{"formula": "amorphous Ge35P11Se26S28", "xc": "ML-r²SCAN+rVV10", "remark": "a learned potential made the glass", "formation energy relative to the pure elements [eV/atom]": -0.15}